Q: What does ML-r2SCAN+rVV10 give for a Nb(110) (Im-3m)/Pt2Si(112) (I4/mmm) junction?
A: The Φ(film) − Φ(substrate) is -0.61 eV.

Task: estimate the ML-r2SCAN+rVV10 result for a Li(110) (Im-3m)/TaN(100) (Fm-3m) junction.
Answer: Φ(film) − Φ(substrate) 0.18 eV

Q: What does ML-r2SCAN+rVV10 give for a Rh2P(111) (Fm-3m)/NbAs2(20-1) (C2/m) junction?
A: The Φ(film) − Φ(substrate) is -0.35 eV.

Q: What does ML-r2SCAN+rVV10 give for a Pt(111) (Fm-3m)/NiAs(10-11) (P63/mmc) junction?
A: The Φ(film) − Φ(substrate) is 1.06 eV.

Q: What does ML-r2SCAN+rVV10 give for a TaS3(10-1) (P21/m)/Ta2Ni(110) (I4/mcm) junction?
A: The Φ(film) − Φ(substrate) is 1.00 eV.

Q: What does ML-r2SCAN+rVV10 give for a Sc2C(0001) (P-3m1)/Nb2GaC(0001) (P63/mmc) junction?
A: The Φ(film) − Φ(substrate) is -0.57 eV.

Q: What does ML-r2SCAN+rVV10 give for a TaNi2(110) (I4/mmm)/NiSi(001) (Pnma) junction?
A: The Φ(film) − Φ(substrate) is 0.23 eV.

Q: What does ML-r2SCAN+rVV10 give for a MgPd(110) (Pm-3m)/SrMg(100) (Pm-3m) junction?
A: The Φ(film) − Φ(substrate) is 0.79 eV.

Q: What does ML-r2SCAN+rVV10 give for a Mg(10-10) (P63/mmc)/ZrS(001) (P4/nmm) junction?
A: The Φ(film) − Φ(substrate) is 0.33 eV.

Q: What does ML-r2SCAN+rVV10 give for a Pb(100) (Fm-3m)/Ta2C(01-11) (P-3m1) junction, lattice match 3?
A: The Φ(film) − Φ(substrate) is -0.73 eV.

Task: estimate the ML-r2SCAN+rVV10 result for R32 Ni3S2(21-31) on I4/mcm Fe2B(101).
Answer: Φ(film) − Φ(substrate) 0.67 eV

Task: estimate the ML-r2SCAN+rVV10 result for Pm-3m TmMg(110) on Fm-3m Cu(111).
Answer: Φ(film) − Φ(substrate) -1.12 eV

Task: estimate the ML-r2SCAN+rVV10 result for a CoGa3(001) (P42/mnm)/Cu(110) (Fm-3m) junction, lattice match 2.
Answer: Φ(film) − Φ(substrate) -0.06 eV

Task: estimate the ML-r2SCAN+rVV10 result for a FeNi3(110) (Pm-3m)/Tb(10-11) (P63/mmc) junction.
Answer: Φ(film) − Φ(substrate) 1.15 eV

Q: What does ML-r2SCAN+rVV10 give for Im-3m Na(110) on Cmcm Y3Ge4(001)?
A: The Φ(film) − Φ(substrate) is -0.80 eV.

Q: What does ML-r2SCAN+rVV10 give for a Ta2C(10-10) (P-3m1)/TiAl(110) (P4/mmm) junction?
A: The Φ(film) − Φ(substrate) is 0.13 eV.

Task: estimate the ML-r2SCAN+rVV10 result for Im-3m Fe(110) on P-3m1 HfTe2(0001).
Answer: Φ(film) − Φ(substrate) 0.12 eV

Q: What does ML-r2SCAN+rVV10 give for a ScS(100) (Fm-3m)/Al(111) (Fm-3m) junction, lattice match 2?
A: The Φ(film) − Φ(substrate) is -1.37 eV.

Q: What does ML-r2SCAN+rVV10 give for a Ta(100) (Im-3m)/W(100) (Im-3m) junction, lattice match 2?
A: The Φ(film) − Φ(substrate) is -0.38 eV.

Q: What does ML-r2SCAN+rVV10 give for a HfIr3(100) (Pm-3m)/Ta3B2(111) (P4/mbm) junction, lattice match 2?
A: The Φ(film) − Φ(substrate) is 0.67 eV.

Q: What does ML-r2SCAN+rVV10 give for a Co2MnAl(111) (Fm-3m)/TiSi2(010) (Cmcm) junction?
A: The Φ(film) − Φ(substrate) is -0.61 eV.

Q: What does ML-r2SCAN+rVV10 give for Fm-3m NbN(100) on P63/mmc Sm(0001)?
A: The Φ(film) − Φ(substrate) is -0.20 eV.

Task: estimate the ML-r2SCAN+rVV10 result for Pm-3m MgAg(110) on P63/mmc Zr(0001).
Answer: Φ(film) − Φ(substrate) -0.29 eV

Task: estimate the ML-r2SCAN+rVV10 result for Fm-3m Co2MnSn(111) on Fm-3m HfC(100).
Answer: Φ(film) − Φ(substrate) -0.08 eV